These calculated values have been blurred a little, so none is exact.

Within the approximate HSE approximation, the metastable trap depth Ec − Et (-1/-2) for the yttrium-carbon pair (Y_Hf–C_O) in monoclinic hafnia (P2₁/c, No. 14) takes the value 2.20 eV.
Turning to N on O's site next to N on O's site in HfO2 (Pca21), the approximate HSE metastable trap depth Ec − Et (0/-1) amounts to 2.5 eV.
For the metastable trap depth Ec − Et (+1/0) of F on O's site next to F on O's site in HfZrO4 (Pc, an ordered alloy), approximate HSE yields about 0.4 eV.
This section concerns B on Mg's site next to B on Mg's site in MgO (Fm-3m), whose metastable trap depth Ec − Et (+1/0) in approximate HSE is about 3.69 eV.
Estimated metastable trap depth Ec − Et (0/-1) for Ga on Al's site next to La on Al's site in alpha-Al2O3 (R-3c) (approximate HSE): about 0.3 eV.
Next is the copper-calcium pair (Cuᵢ–Ca_Hf) in monoclinic hafnia, where approximate HSE puts the metastable trap depth Ec − Et (-1/-2) at about 0.07 eV.
When the hydrogen-nitrogen pair (Hᵢ–N_O) in hexagonal lanthana (P3̄m1, No. 164) is treated with approximate HSE, the metastable trap depth Ec − Et (0/-1) is about 0.9 eV.
When C on N's site next to C on N's site in Si2N2O (Cmc21) is treated with approximate HSE, the metastable trap depth Ec − Et (+1/0) is 6.58 eV.
